Estimates for ideal, clean interfaces

crystal, theory, remark, work of separation per unit area [J/m²]
monoclinic InNbO4(010)/cubic Rb2PtCl6(100), ML-r2SCAN+rVV10, -, 0.33
Fm-3m Pt(111) on Pnma Sr3SiO(010), ML-r2SCAN+rVV10, this method failed a lab check: work of separation, 2.13
tetragonal RbN3(100)/rhombohedral BiI3(0001), ML-r2SCAN+rVV10, -, 0.22
orthorhombic Cr3C(011)/cubic ZrMo2(100), ML-r2SCAN+rVV10, -, 4.95
tetragonal Y2BiO2(101)/hexagonal YB2(10-11), ML-r2SCAN+rVV10, -, 1.45
I4/mmm In(101) on P42/mnm NiF2(101), ML-r2SCAN+rVV10, this method failed a lab check: work of separation, 0.47
orthorhombic Bi2SiO5(100)/cubic BeSe(110), ML-r2SCAN+rVV10, -, 1.3
cubic HfRu(111)/orthorhombic Cu3Sn(100), ML-r2SCAN+rVV10, -, 3.54
tetragonal CuMnAs(001)/cubic CsPbBr3(100), ML-r2SCAN+rVV10, this method failed a lab check: work of separation, 0.91
tetragonal NbIr(110)/tetragonal In(110), ML-r2SCAN+rVV10, -, 2.99
rhombohedral PtCoO2(0001)/trigonal SrGeTeO6(0001), ML-r2SCAN+rVV10, this method failed a lab check: work of separation, 0.99
hexagonal LaGa2(10-12)/cubic LaCd(100), ML-r2SCAN+rVV10, -, 2.17
tetragonal WB(001)/cubic V3Sn(100), ML-r2SCAN+rVV10, -, 4.18
monoclinic MoTe2(001)/cubic Ag2O(110), ML-r2SCAN+rVV10, this method failed a lab check: work of separation, 0.81
C2/m TaSb2(10-1) on I4/mcm Mo5Ge3(101), ML-r2SCAN+rVV10, -, 2.13
tetragonal In(101)/tetragonal Bi2O2Se(101), ML-r2SCAN+rVV10, this method failed a lab check: work of separation, 0.66